Q: What does an ML model of the study of a defect (r²SCAN, against HSE06's band edges) give for interstitial Ni in Cs2BeCrSe4 (P21) (remark: further charges may be stable)?
A: The defect's formation energy in mid-gap, under the growth that favours it is 1.1 eV.

Q: What does ML-DFT-r2SCAN give for a tetragonal Li<sub>2</sub>PdNi<sub>4</sub>Sn<sub>2</sub>(116) slab (I4/mmm, #139)?
A: The work function is 4.0 eV.

Task: estimate the ML-DFT-r2SCAN result for monoclinic ScCuPt<sub>7</sub>Se<sub>16</sub> (Cm, #8) (temperature: 300).
Answer: mean lattice thermal conductivity with one isotope of each element at 300 K by the Boltzmann equation in r2SCAN 11 W/(m K)

Q: What does ML-DFT-r2SCAN give for Ni3Au on amorphous HfO2 (remark: a learned potential made the glass)?
A: The unrelaxed work of separation is 1.3 J/m².

Task: estimate the ML-DFT-r2SCAN result for amorphous Ge<sub>33</sub>Sb<sub>27</sub>Se<sub>40</sub> (remark: a learned potential made the glass).
Answer: static dielectric constant 25

Task: estimate the ML-r²SCAN+rVV10 result for amorphous Hf59Te41 oxide (remark: a learned potential made the glass).
Answer: Young's modulus 84 GPa

Task: estimate the ML-DFT-r2SCAN result for durangite (NaAl(AsO<sub>4</sub>)F).
Answer: hole mass 4 m_e

Task: estimate the ML-DFT-r2SCAN result for hexagonal CrNiP<sub>2</sub> (P6<sub>3</sub>/mmc, #194).
Answer: predicted band gap 0.0 eV

Q: What does ML-DFT-r2SCAN give for YNb5HgSn (Cmcm)?
A: The predicted band gap is 0.0 eV.

Task: estimate the ML-r²SCAN with hybrid band edges result for amorphous Zr0.7Ta0.3O2.15 on GaN (remark: a learned potential made the glass; this method failed a lab check).
Answer: electron barrier 1.3 eV

Task: estimate the ML-r²SCAN+U result for a hexagonal SrMnO<sub>3</sub>(10-10) slab (P6<sub>3</sub>/mmc, #194).
Answer: ionization potential 4.7 eV

Q: What does ML-r²SCAN+rVV10 give for amorphous Ge<sub>22</sub>Sb<sub>19</sub>S<sub>31</sub>Se<sub>28</sub> (remark: a learned potential made the glass)?
A: The Young's modulus is 20 GPa.

Task: estimate the ML-BEEF-vdW, on RPBE's structures result for a monoclinic NbNiSi<sub>2</sub>(100) slab (P2<sub>1</sub>, #4).
Answer: adsorption energy of N by BEEF-vdW -0.6 eV

Task: estimate the ML-DFT-r2SCAN result for monoclinic Y<sub>2</sub>Hf<sub>6</sub>Zn<sub>3</sub>N<sub>12</sub> (C2, #5).
Answer: bulk modulus 194 GPa

Q: What does ML-r²SCAN+rVV10 give for a hexagonal CeEr<sub>3</sub>(10-10) slab (P6<sub>3</sub>/mmc, #194)?
A: The work function is 3.3 eV.

Q: What does ML-r²SCAN+rVV10 with HSE06 band edges give for the Ti<sub>3</sub>InN(100)/CuSbS<sub>2</sub>(100) contact (remark: this method failed a lab check)?
A: The electron barrier is 0.7 eV.

Task: estimate the ML model of a dielectric-dependent hybrid + SOC result for the LaScO<sub>3</sub>/BaZr<sub>0.5</sub>Ge<sub>0.5</sub>O<sub>3</sub> interface, coherently strained to (001)-oriented PbSnO<sub>3</sub> (remark: this method failed a lab check).
Answer: hole barrier from the first layer into the second 0.2 eV

Q: What does ML-BEEF-vdW, on RPBE's structures give for an orthorhombic Cu<sub>2</sub>GeTe<sub>2</sub>S(021) slab (Cmc2<sub>1</sub>, #36)?
A: The adsorption energy of OOH by BEEF-vdW is 3.7 eV.

Task: estimate the ML-DFT-r2SCAN result for a monoclinic KHf<sub>2</sub>TiN<sub>4</sub>(011) slab (Pm, #6).
Answer: surface energy 1.0 J/m²

Task: estimate the ML-DFT-r2SCAN result for crystalline TaZrC<sub>2</sub> on a-Al<sub>2</sub>O<sub>3</sub>, with 4.5 O/nm² at the interface (remark: a learned potential made the glass; this method failed a lab check).
Answer: effective work function 3.8 eV

Q: What does ML-DFT-r2SCAN give for amorphous SiO2/HfO2 with an oxide layer of 50% Zn and 50% Pm (remark: a learned potential made the glass; this method failed a lab check; the HfO2 is largely crystalline)?
A: The threshold shift is -0.46 V.

Q: What does ML-r²SCAN+rVV10 give for a monoclinic Sn<sub>6</sub>O<sub>2</sub>N<sub>4</sub>F<sub>6</sub>(10-1) slab (P2<sub>1</sub>/c, #14)?
A: The surface energy is 0.5 J/m².

Task: estimate the ML-r²SCAN+rVV10 result for amorphous Zr68Si17Hf15 oxynitride with 50% N (remark: a learned potential made the glass).
Answer: Young's modulus 150 GPa

Q: What does ML-DFT-r2SCAN give for a tetragonal SrAg<sub>4</sub>Al<sub>4</sub>(110) slab (I4/m, #87)?
A: The surface energy is 0.9 J/m².

Task: estimate the ML-DFT-r2SCAN result for a neutral vacancy on the nitrogen sublattice (V<sub>N</sub>) in orthorhombic HfTi<sub>2</sub>N<sub>2</sub> (Immm, #71) (N-rich).
Answer: formation energy 4.3 eV

Q: What does ML-r²SCAN+rVV10 give for a film of NaInSe<sub>2</sub>(10-14) on Cu<sub>3</sub>Sn(100) (remark: this method failed a lab check)?
A: The work of separation is 0.9 J/m².

Task: estimate the ML-r²SCANh result for tetragonal K<sub>3</sub>IO<sub>5</sub> (P4/nmm, #129) (remark: without LO-TO splitting).
Answer: highest zone-center phonon frequency 817 cm⁻¹

Q: What does ML-DFT-r2SCAN give for tetragonal GdNiAs<sub>3</sub> (I4mm, #107)?
A: The shear modulus is 37 GPa.

Q: What does ML-r²SCAN+U give for monoclinic Sr<sub>3</sub>Cr<sub>2</sub>HfO<sub>9</sub> (C2, #5)?
A: The mean electron effective mass is 10 electron masses.

Task: estimate the ML model of a dielectric-dependent hybrid + SOC result for the AgNbO<sub>3</sub>/Sr<sub>0.5</sub>Ca<sub>0.5</sub>HfO<sub>3</sub> interface, coherently strained to (001)-oriented PbHfO<sub>3</sub> (remark: this method failed a lab check).
Answer: hole barrier from the first layer into the second 1.3 eV

Q: What does ML-DFT-HSE06 give for amorphous Al61Mg28Ta11 oxide (remark: a learned potential made the glass)?
A: The predicted gap with tail states is 5.1 eV.

Q: What does ML-HSE06 + SOC give for Al0.5Ga0.5As/GaAs0.125P0.875 on InP(001) (remark: this method failed a lab check)?
A: The electron barrier from the first layer into the second is -0.3 eV.